Properties predicted by machine learning for known or invented materials.

[ML-r²SCAN] cubic Al3BaPd in Pm-3m: predicted band gap = 0.00 eV